Task: estimate the ML-r2SCAN result for Sr2Pd6Ge in C2/m.
Answer: predicted band gap Eg 0.0 eV

Q: What does ML-r2SCAN+rVV10 give for In4AlS6 in Cc?
A: The predicted band gap Eg is 0.0 eV.

Q: What does ML-r2SCAN+rVV10 give for SrSi7N10 in P6/m?
A: The predicted band gap Eg is 4.3 eV.

Task: estimate the ML-r2SCAN result for Sc3SbO6 in R-3.
Answer: predicted band gap Eg 2.5 eV

Q: What does ML-r2SCAN+rVV10 give for CaCdTe2 in Pna21?
A: The predicted band gap Eg is 2.4 eV.

Task: estimate the ML-r2SCAN result for Zr5Ga3C in P63/mcm.
Answer: predicted band gap Eg 0.0 eV

Q: What does ML-r2SCAN give for Ti3Nb2N4 in P-3m1?
A: The predicted band gap Eg is 0.0 eV.

Q: What does ML-r2SCAN+rVV10 give for C16H12ClFP2 in P-1?
A: The predicted band gap Eg is 3.6 eV.

Task: estimate the ML-r2SCAN result for Zn5O4F2 in Cm.
Answer: predicted band gap Eg 1.4 eV

Task: estimate the ML-rev-vdW-DF2 result for PoTeSe in P212121.
Answer: predicted band gap Eg 0.3 eV

Q: What does ML-r2SCAN+rVV10 give for CuInP2Te6 in P21?
A: The predicted band gap Eg is 0.7 eV.

Task: estimate the ML-r2SCAN+rVV10 result for SrMn2P2 in P222.
Answer: predicted band gap Eg 0.7 eV

Q: What does ML-r2SCAN give for Mo3Si2 in P4/mbm?
A: The predicted band gap Eg is 0.0 eV.

Task: estimate the ML-r2SCAN+rVV10 result for CaHgPoTe in Pmmm.
Answer: predicted band gap Eg 0.0 eV

Task: estimate the ML-r2SCAN result for CuPt2Al2 in P4/mbm.
Answer: predicted band gap Eg 0.0 eV

Q: What does ML-r2SCAN give for Ti13V3Co15Ag2 in P4/m?
A: The predicted band gap Eg is 0.0 eV.

Q: What does ML-r2SCAN+rVV10 give for La2MgSnTe6 in P21/m?
A: The predicted band gap Eg is 0.0 eV.

Q: What does ML-r2SCAN give for Ca7Al3Rh2 in Cmmm?
A: The predicted band gap Eg is 0.0 eV.

Q: What does ML-r2SCAN give for Ta6PdAu2 in P-62m?
A: The predicted band gap Eg is 0.0 eV.

Task: estimate the ML-r2SCAN+rVV10 result for Na2AgYBr6 in Fm-3m.
Answer: predicted band gap Eg 3.7 eV

Q: What does ML-r2SCAN+rVV10 give for Ba8Al5Se in I-4m2?
A: The predicted band gap Eg is 0.0 eV.

Task: estimate the ML-B3LYP result for In32O47Te in C2.
Answer: predicted band gap Eg 1.6 eV

Q: What does ML-r2SCAN+U give for Na4Mn2PoBi2O10 in P-1?
A: The predicted band gap Eg is 1.3 eV.

Task: estimate the ML-r2SCAN+rVV10 result for K2Ga4Te in R-3m.
Answer: predicted band gap Eg 0.0 eV